At the ML-r2SCAN, against HSE06's band edges level, Nᵢ in BiNbO₄ (space group P1̄, no. 2) shows a defect's deepest level, from the nearer band edge of 1.87 eV.

At the ML-r2SCAN, against HSE06's band edges level, interstitial H in Be2Sn2AsP3 (space group C2) shows a defect's deepest level, from the nearer band edge of 0.440 eV.

At the ML-r2SCAN, against HSE06's band edges level, a vanadium dopant on a Ga site in Ag₂Ga₂SeS₃ (space group C2, no. 5) shows a defect's deepest level, from the nearer band edge of 0.62 eV.

At the ML-r2SCAN+rVV10, against HSE06's band edges level, P_{S} in Mg₇GeSe₂S₆ (space group Fm3̄m, no. 225) shows a defect's deepest level, from the nearer band edge of 0.58 eV.

According to ML-r2SCAN+rVV10, against HSE06's band edges, interstitial H in ScGaO3 (space group Pnma) has a defect's deepest level, from the nearer band edge of 1.07 eV.

At the ML-r2SCAN, against HSE06's band edges level, Nᵢ in spinel Li₂ZnCl₄ shows a defect's deepest level, from the nearer band edge of 2.50 eV.

According to ML-r2SCAN, against HSE06's band edges, interstitial H in SrCa2O3 (space group P-3m1) has a defect's deepest level, from the nearer band edge of 1.49 eV.

At the ML-r2SCAN+rVV10, against HSE06's band edges level, Hᵢ in Mg₂HgSiTe₃S (space group Cm, no. 8) shows a defect's deepest level, from the nearer band edge of 0.59 eV.

At the ML-r2SCAN+rVV10, against HSE06's band edges level, interstitial H in Al2SbAs (space group I-42d) shows a defect's deepest level, from the nearer band edge of 0.70 eV.

According to ML-r2SCAN+rVV10, against HSE06's band edges, interstitial H in InGa3As4 (space group I-42m) has a defect's deepest level, from the nearer band edge of 0.289 eV.

According to ML-r2SCAN+rVV10, against HSE06's band edges, Li_{Mg} in Mg₂TeSe (space group R3m, no. 160) has a defect's deepest level, from the nearer band edge of 0.71 eV.

According to ML-r2SCAN, against HSE06's band edges, Ta_{Al} in Cu₂InAlSeS₃ (space group P1, no. 1) has a defect's deepest level, from the nearer band edge of 0.63 eV.

According to ML-r2SCAN+rVV10, against HSE06's band edges, Cd_{In} in Ba₄In₂Te₂Se₅ (space group P4/mbm, no. 127) has a defect's deepest level, from the nearer band edge of 0.462 eV.

At the ML-r2SCAN, against HSE06's band edges level, Alᵢ in Sc₃AlO₆ (space group R3̄, no. 148) shows a defect's deepest level, from the nearer band edge of 1.84 eV.

At the ML-r2SCAN, against HSE06's band edges level, Li_{Mg} in Mg₂SeS (space group Pmc2₁, no. 26) shows a defect's deepest level, from the nearer band edge of 1.24 eV.

According to ML-r2SCAN, against HSE06's band edges, Hᵢ in FeGeSi₃₀ (space group P1, no. 1) has a defect's deepest level, from the nearer band edge of 0.333 eV.

At the ML-r2SCAN+rVV10, against HSE06's band edges level, Clᵢ in MgCdSn₂N₄ (space group I4̄, no. 82) shows a defect's deepest level, from the nearer band edge of 0.368 eV.

At the ML-r2SCAN, against HSE06's band edges level, P on S's site in Si19S8 (space group R3c) shows a defect's deepest level, from the nearer band edge of 0.59 eV.

At the ML-r2SCAN+rVV10, against HSE06's band edges level, Cu on N's site in Ca2ZnAsN (space group P21/m) shows a defect's deepest level, from the nearer band edge of 0.458 eV.

At the ML-r2SCAN, against HSE06's band edges level, interstitial B in LiCuPdO4 (space group Imma) shows a defect's deepest level, from the nearer band edge of 0.91 eV.

According to ML-r2SCAN, against HSE06's band edges, Li_{Mg} in CsDyMgSe₃ (space group Cmcm, no. 63) (remark: 4f levels left out) has a defect's deepest level, from the nearer band edge of 0.68 eV.

At the ML-r2SCAN, against HSE06's band edges level, K_{Ra} in RaMo₂O₇ (space group Pba2, no. 32) shows a defect's deepest level, from the nearer band edge of 1.14 eV.

According to ML-r2SCAN+rVV10, against HSE06's band edges, As_{Se} in MgZnSe₂ (space group Pmn2₁, no. 31) has a defect's deepest level, from the nearer band edge of 1.13 eV.

According to ML-r2SCAN, against HSE06's band edges, Hᵢ in InP (space group F4̄3m, no. 216) has a defect's deepest level, from the nearer band edge of 0.279 eV.